Surrogate-model predictions

Compound	Theory	Remark	W_sep [J/m²]
cerium (111)–molybdenum mononitride (10−10) (δ-MoN type) interface	ML-predicted r2SCAN+rVV10	this method has passed no lab check, and failed one on pairs that react	3.16
rhenium (10-10) with a HfW2 (111) overlayer	ML-predicted r2SCAN+rVV10	-	6.37
aluminum arsenide (110) with a magnesium aluminate (110) overlayer	ML-predicted r2SCAN+rVV10	-	1.61
radium (100) with a magnesium (0001) overlayer	ML-predicted r2SCAN+rVV10	-	0.79
nickel monoboride (010) with a magnesium (0001) overlayer	ML-predicted r2SCAN+rVV10	-	2.51
copper (100) with an Y4C5 (010) overlayer	ML-predicted r2SCAN+rVV10	-	2.56
BaB2Se6 (001) with a zinc fluoride (100) overlayer	ML-predicted r2SCAN+rVV10	-	0.41
calcium chloride (110) with a titanium monoboride (210) overlayer	ML-predicted r2SCAN+rVV10	this method failed a lab check: work of separation	0.71
P6422 TaSi2(10-10) on Pnnm CaBr2(110)	ML-predicted r2SCAN+rVV10	this method failed a lab check: work of separation	0.61
silica (001) [P41212] with a silver tetrafluoroaurate (100) overlayer	ML-predicted r2SCAN+rVV10	-	1.87
Fm-3m Pd(100) on Cmcm NbB(010)	ML-predicted r2SCAN+rVV10	-	4.99
Fm-3m PtSn2(111) on P63/m Si3N4(11-20)	ML-predicted r2SCAN+rVV10	this method failed a lab check: work of separation	1.57
lead (100) with a gold (100) overlayer	ML-predicted r2SCAN+rVV10	-	1.8
praseodymium oxytelluride (103) with an AlInAs2 (100) [zincblende (110)] overlayer	ML-predicted r2SCAN+rVV10	-	0.91
cubic zirconia (111) with a silicon carbide (111)A [F-43m] overlayer	ML-predicted r2SCAN+rVV10	-	3.1
sodium magnesium fluoride (101) with a chrome carbide (001) overlayer	ML-predicted r2SCAN+rVV10	this method failed a lab check: work of separation	1.01
tin(IV) fluoride (001) with a Ta5B6 (111) overlayer	ML-predicted r2SCAN+rVV10	this method failed a lab check: work of separation	1.85
titanium(III) oxide (01-12) with a FeNi (001) overlayer	ML-predicted r2SCAN+rVV10	-	2.48
vanadium (110) with a pentatitanium trisilicide (0001) overlayer	ML-predicted r2SCAN+rVV10	-	4.52
rhombohedral molybdenum disulfide (0001) with an YCo5 (0001) overlayer	ML-predicted r2SCAN+rVV10	this method failed a lab check: work of separation	1.7
beryllium (10-10) with a platinum diselenide (0001) overlayer	ML-predicted r2SCAN+rVV10	-	0.83
Sr4P2O (110) with a Ni3Ge (111) overlayer	ML-predicted r2SCAN+rVV10	this method failed a lab check: work of separation	0.9
ruthenium monosilicide (110) with a La3TaO7 (001) overlayer	ML-predicted r2SCAN+rVV10	-	1.57
R-3 CrI3(0001) on P63/mmc Al5C3N(0001)	ML-predicted r2SCAN+rVV10	-	0.43